Surrogate-model predictions

crystal & method & remark & work of separation [J/m²] \\
\hline
hexagonal LiPd(0001)/hexagonal Zr(0001) interface & ML-estimated r2SCAN+rVV10 & - & 4.18 \\
cubic GaAs(110)/tetragonal AgAlS$_2$(103) interface & ML-estimated r2SCAN+rVV10 & - & 0.72 \\
Ga(010) on top of scheelite-structured PbWO$_4$(001) & ML-estimated r2SCAN+rVV10 & this method failed a lab check: a work of adhesion's change between two substrates & 0.5 \\
orthorhombic Cu$_2$GeTe$_3$(010)/cubic HfO$_2$(110) interface & ML-estimated r2SCAN+rVV10 & this method failed a lab check: work of separation & 0.47 \\